Estimated by a model fitted to DFT

{"formula": "Cu(001) in contact with B-ended aluminium diboride-type NbB2(0001)", "xc": "estimated r²SCAN+rVV10", "remark": "this method has passed no lab check, and failed one on pairs that react", "ideal work of separation (W_sep) [J m⁻²]": 3.5}
{"formula": "Ni3Se2(01-12)/VN(100)", "xc": "estimated r²SCAN+rVV10", "separation work [J m⁻²]": 0.6}
{"formula": "TaN(11-20) [P-62m]/Ba2PdF6(100)", "xc": "estimated r²SCAN+rVV10", "remark": "this method failed a lab check: work of separation", "separation work [J m⁻²]": 1}
{"formula": "Ti6O(10-10)/RbBr(100)", "xc": "estimated r²SCAN+rVV10", "remark": "this method failed a lab check: work of separation", "separation work [J m⁻²]": 0.7}
{"formula": "Co2MnSi(111)/HoTl(111)", "xc": "estimated r²SCAN+rVV10", "separation work [J m⁻²]": 3.4}
{"formula": "La4Ti3O12(0001)/CaMg2Sb2(0001)", "xc": "estimated r²SCAN+rVV10", "separation work [J m⁻²]": 1.2}
{"formula": "NdPt2(110)/Si(110)", "xc": "estimated r²SCAN+rVV10", "remark": "this method failed a lab check: work of separation", "separation work [J m⁻²]": 3.3}
{"formula": "Pm-3m TiTc(100) on F-43m ScNiSb(100)", "xc": "estimated r²SCAN+rVV10", "remark": "this method failed a lab check: work of separation", "separation work [J m⁻²]": 3}